Estimated by a model fitted to DFT

Compound	Method	W_sep [J/m^2]
Ta₅Ge₃(101) (I4/mcm)/Mo₅Si₃(101) (I4/mcm) junction	ML-r2SCAN+rVV10	5.6
MoGe₂(100) (Pnma)/Tc(101̄0) (P6₃/mmc) junction	ML-r2SCAN+rVV10	3.86